Values estimated by a neural network for materials that may not exist.

With ML-DFT (r2SCAN), we obtain for PtRuAs [Pnma, No. 62] an elastic stiffness C66 of 81.8 GPa.

With ML-DFT (r2SCAN), we obtain for Ni2GeSi [Fm-3m, No. 225] a D(EF) of 0.342 per eV per atom.